{"compound": "PaAl2Ba3O9", "space_group": "P-3m1, trigonal", "method": "ML-r2SCAN", "shear sound velocity [km s⁻¹]": 3.37}
{"compound": "MoZr7", "space_group": "Cmmm, orthorhombic", "method": "ML-r2SCAN", "shear sound velocity [km s⁻¹]": 2.20}
{"compound": "Al3Cu3Zr2Pm", "space_group": "Cm, monoclinic", "method": "ML-r2SCAN", "shear sound velocity [km s⁻¹]": 3.09}
{"compound": "Hf3TaBMo4Pd8", "space_group": "P6_3/mmc, hexagonal", "method": "ML-r2SCAN", "shear sound velocity [km s⁻¹]": 2.74}